* InP/AlSb$_{0.75}$As$_{0.25}$ (substrate: In$_{0.25}$Al$_{0.75}$Sb(001)): ML-HSE06 with spin–orbit coupling (remark: this method failed a lab check) ΔE$_{v}$ (InP relative to AlAs$_{0.25}$Sb$_{0.75}$) -0.28 eV
* In$_{0.3125}$Ga$_{0.6875}$As$_{0.8125}$P$_{0.1875}$/In$_{0.5}$Ga$_{0.5}$As$_{0.875}$P$_{0.125}$ (substrate: GaAs$_{0.125}$Sb$_{0.875}$(001)): ML-HSE06 with spin–orbit coupling (remark: this method failed a lab check) ΔE$_{v}$ (In$_{0.3125}$Ga$_{0.6875}$As$_{0.8125}$P$_{0.1875}$ relative to In$_{0.5}$Ga$_{0.5}$As$_{0.875}$P$_{0.125}$) 0.07 eV
* Ge/Zn$_{0.375}$Cd$_{0.0625}$Mg$_{0.5625}$S$_{0.4375}$Se$_{0.5625}$ (substrate: InP(001)): ML-HSE06 with spin–orbit coupling (remark: this method failed a lab check) ΔE$_{v}$ (Ge relative to Zn$_{0.375}$Cd$_{0.0625}$Mg$_{0.5625}$S$_{0.4375}$Se$_{0.5625}$) 2.11 eV
* In$_{0.9375}$Ga$_{0.0625}$As$_{0.75}$P$_{0.25}$/InSb$_{0.1875}$As$_{0.8125}$ (substrate: InP(001)): ML-HSE06 with spin–orbit coupling (remark: this method failed a lab check) ΔE$_{v}$ (In$_{0.9375}$Ga$_{0.0625}$As$_{0.75}$P$_{0.25}$ relative to InAs$_{0.8125}$Sb$_{0.1875}$) -0.41 eV
* Ga$_{0.125}$In$_{0.875}$As/In$_{0.5}$Al$_{0.375}$Ga$_{0.125}$As$_{0.875}$Sb$_{0.125}$ (substrate: InP(001)): ML-HSE06 with spin–orbit coupling (remark: this method failed a lab check) ΔE$_{v}$ (In$_{0.875}$Ga$_{0.125}$As relative to In$_{0.5}$Al$_{0.375}$Ga$_{0.125}$As$_{0.875}$Sb$_{0.125}$) 0.11 eV
* In$_{0.8125}$Ga$_{0.1875}$As$_{0.4375}$P$_{0.5625}$/In$_{0.5}$Al$_{0.5}$As$_{0.75}$P$_{0.25}$ (substrate: InP(110)): ML-HSE06 with spin–orbit coupling (remark: this method failed a lab check) ΔE$_{v}$ (In$_{0.8125}$Ga$_{0.1875}$As$_{0.4375}$P$_{0.5625}$ relative to In$_{0.5}$Al$_{0.5}$As$_{0.75}$P$_{0.25}$) 0.11 eV
* In$_{0.625}$Al$_{0.0625}$Ga$_{0.3125}$As/Ga$_{0.75}$In$_{0.25}$As (substrate: GaAs(001)): ML-HSE06 with spin–orbit coupling (remark: this method failed a lab check) ΔE$_{v}$ (In$_{0.625}$Al$_{0.0625}$Ga$_{0.3125}$As relative to In$_{0.25}$Ga$_{0.75}$As) 0.09 eV
* AlSb$_{0.625}$As$_{0.375}$/GaAs (substrate: In$_{0.125}$Al$_{0.875}$Sb(001)): ML-HSE06 with spin–orbit coupling (remark: this method failed a lab check) ΔE$_{v}$ (AlAs$_{0.375}$Sb$_{0.625}$ relative to GaAs) -0.31 eV
* Ga$_{0.6875}$In$_{0.3125}$As/Al$_{0.625}$Ga$_{0.375}$As$_{0.8125}$P$_{0.1875}$ (substrate: GaP(001)): ML-HSE06 with spin–orbit coupling (remark: this method failed a lab check) ΔE$_{v}$ (In$_{0.3125}$Ga$_{0.6875}$As relative to Al$_{0.625}$Ga$_{0.375}$As$_{0.8125}$P$_{0.1875}$) 0.62 eV
* In0.25Al0.625Ga0.125As/In0.375Al0.625As0.75Sb0.25 on AlP(001): ML-HSE06 with spin–orbit coupling (remark: this method failed a lab check) ΔE$_{v}$ (In$_{0.25}$Al$_{0.625}$Ga$_{0.125}$As relative to In$_{0.375}$Al$_{0.625}$As$_{0.75}$Sb$_{0.25}$) -0.53 eV
* CdTe/Hg0.0625Cd0.9375Te on In0.625Al0.375Sb(001): ML-HSE06 with spin–orbit coupling (remark: this method failed a lab check) ΔE$_{v}$ (CdTe relative to Hg$_{0.0625}$Cd$_{0.9375}$Te) -0.04 eV
* InP0.75Sb0.25/CdS0.5625Se0.4375 on InP(001): ML-HSE06 with spin–orbit coupling (remark: this method failed a lab check) ΔE$_{v}$ (InP$_{0.75}$Sb$_{0.25}$ relative to CdS$_{0.5625}$Se$_{0.4375}$) 1.19 eV
* Hg$_{0.125}$Cd$_{0.875}$S$_{0.625}$Se$_{0.375}$/AlSb$_{0.75}$As$_{0.25}$ (substrate: GaSb(001)): ML-HSE06 with spin–orbit coupling (remark: this method failed a lab check) ΔE$_{v}$ (Hg$_{0.125}$Cd$_{0.875}$S$_{0.625}$Se$_{0.375}$ relative to AlAs$_{0.25}$Sb$_{0.75}$) -1.14 eV
* Ga$_{0.5}$Al$_{0.5}$N/Al$_{0.75}$In$_{0.25}$N (substrate: ZnO(10$\bar{1}$0)): ML-HSE06 with spin–orbit coupling (remark: this method failed a lab check) ΔE$_{v}$ (Al$_{0.5}$Ga$_{0.5}$N relative to In$_{0.25}$Al$_{0.75}$N) -0.04 eV
* In0.3125Ga0.6875As/In0.8125Al0.0625Ga0.125As on In0.25Al0.75As(001): ML-HSE06 with spin–orbit coupling (remark: this method failed a lab check) ΔE$_{v}$ (In$_{0.3125}$Ga$_{0.6875}$As relative to In$_{0.8125}$Al$_{0.0625}$Ga$_{0.125}$As) -0.12 eV
* GaSb/AlSb$_{0.625}$As$_{0.375}$ (substrate: AlAs$_{0.625}$Sb$_{0.375}$(001)): ML-HSE06 with spin–orbit coupling (remark: this method failed a lab check) ΔE$_{v}$ (GaSb relative to AlAs$_{0.375}$Sb$_{0.625}$) 0.80 eV